RaZr6O13 (No. 2) by ML-DFT (r2SCAN) (remark: without LO-TO splitting) => highest zone-center phonon 775 cm⁻¹
KGaTe2 (No. 140) by ML-r2SCAN+rVV10 (remark: without LO-TO splitting) => highest zone-center phonon 227 cm⁻¹
Zn2Fe3CrO8 (No. 166) by ML-r2SCAN+U (remark: without LO-TO splitting) => highest zone-center phonon 674 cm⁻¹
KInSnP2 (No. 160) by ML-DFT (r2SCAN) (remark: without LO-TO splitting) => highest zone-center phonon 303 cm⁻¹
BaSr2Ac3Al3O12 (No. 2) by ML-DFT (r2SCAN) (remark: without LO-TO splitting) => highest zone-center phonon 791 cm⁻¹
Gd8Lu7GaO24 (P-1) by ML-DFT (r2SCAN) (remark: without LO-TO splitting) => highest zone-center phonon 641 cm⁻¹
PdSeI2 (No. 12) by ML-r2SCAN+rVV10 (remark: without LO-TO splitting) => highest zone-center phonon 232 cm⁻¹
strontium lutetium oxide (No. 227) by ML-DFT (r2SCAN) (remark: without LO-TO splitting) => highest zone-center phonon 583 cm⁻¹
AsTeS (No. 4) by ML-r2SCAN+rVV10 (remark: without LO-TO splitting) => highest zone-center phonon 352 cm⁻¹
CaNbO2N (P21/c) by ML-DFT (r2SCAN) (remark: without LO-TO splitting) => highest zone-center phonon 889 cm⁻¹
ScTl2GaF8 (P-4) by ML-DFT (r2SCAN) (remark: without LO-TO splitting) => highest zone-center phonon 573 cm⁻¹
BiV3O9 (C2221) by ML-DFT (r2SCAN) (remark: without LO-TO splitting) => highest zone-center phonon 1018 cm⁻¹
CaY2HfO6 (No. 146) by ML-DFT (r2SCAN) (remark: without LO-TO splitting) => highest zone-center phonon 647 cm⁻¹
Mo3Au2N (P4132) by ML-DFT (r2SCAN) (remark: without LO-TO splitting) => highest zone-center phonon 518 cm⁻¹
Lu2Rh2BAl3O12 (P-1) by ML-hybrid DFT (HSE06) (remark: without LO-TO splitting) => highest zone-center phonon 1028 cm⁻¹
GdBiFe2O6 (No. 26) by ML-DFT (r2SCAN) (remark: without LO-TO splitting) => highest zone-center phonon 657 cm⁻¹
LaWN3 (Pm) by ML-DFT (r2SCAN) (remark: without LO-TO splitting) => highest zone-center phonon 938 cm⁻¹
Ca7ZrN6 (No. 72) by ML-DFT (r2SCAN) (remark: without LO-TO splitting) => highest zone-center phonon 677 cm⁻¹
TiCl4 (P21/c) by ML-r2SCAN+rVV10 (remark: without LO-TO splitting) => highest zone-center phonon 501 cm⁻¹
lithium niobite (LiNbO2) by ML-hybrid DFT (HSE06) (remark: without LO-TO splitting) => highest zone-center phonon 721 cm⁻¹
CaCu2Ge2 (No. 139) by ML-DFT (r2SCAN) (remark: without LO-TO splitting) => highest zone-center phonon 243 cm⁻¹
Gd3BiO6 (No. 148) by ML-hybrid DFT (HSE06) (remark: without LO-TO splitting) => highest zone-center phonon 581 cm⁻¹
Sr2MoSe3F2 (No. 62) by ML-DFT (r2SCAN) (remark: without LO-TO splitting) => highest zone-center phonon 399 cm⁻¹
Cu3MoO3 (Pmm2) by ML-DFT (r2SCAN) (remark: without LO-TO splitting) => highest zone-center phonon 720 cm⁻¹
BeMg3ZrN4 (P2) by ML-r2SCANh (remark: without LO-TO splitting) => highest zone-center phonon 813 cm⁻¹
YWB4 (No. 55) by ML-r2SCANh (remark: without LO-TO splitting) => highest zone-center phonon 892 cm⁻¹
SrGdCuSe3 (No. 62) by ML-r2SCAN+rVV10 (remark: without LO-TO splitting) => highest zone-center phonon 202 cm⁻¹
TiPd7Pb2 (No. 139) by ML-DFT (r2SCAN) (remark: without LO-TO splitting) => highest zone-center phonon 214 cm⁻¹
RbHf2N3 (No. 164) by ML-r2SCANh (remark: without LO-TO splitting) => highest zone-center phonon 686 cm⁻¹
MgS2 (Pa-3) by ML-DFT (r2SCAN) (remark: without LO-TO splitting) => highest zone-center phonon 469 cm⁻¹
Ba2Sr2Sb6O19 (No. 182) by ML-DFT (r2SCAN) (remark: without LO-TO splitting) => highest zone-center phonon 763 cm⁻¹
NaMg2InP5 (No. 6) by ML-HSEsol (remark: without LO-TO splitting) => highest zone-center phonon 464 cm⁻¹